compound  space group  theory  elastic modulus c$_{13}$ [GPa]
Li2MgH4  I4/mmm  ML-r²SCAN  13
orthorhombic Mg$_{10}$Ga$_2$BRh$_2$Au$_2$  Fmmm  ML-r²SCAN  46
monoclinic scandium pyrosilicate (Sc$_2$Si$_2$O$_7$)  P2$_1$/c  ML-r2SCAN+U  111
rhombohedral Ba$_2$Au$_6$SnSi  R$\bar{3}$m  ML-r²SCAN  59
tetragonal CuTa$_2$Pd  P4mm  ML-r²SCAN  170
tetragonal YbS$_2$  P4/nmm  ML-r2SCAN+rVV10  40
orthorhombic TaZn$_2$  Fmmm  ML-r²SCAN  101
tetragonal SbCu$_2$Au$_5$  I4/mmm  ML-r²SCAN  125